# Surrogate-model predictions for possibly hypothetical materials (not calculations)

When a-Ga14Ge34Sb15S37 (at.%) is calculated with ML-r2SCAN+D3 (remark: a learned potential made the glass), the ΔE_form is -0.21 eV/atom.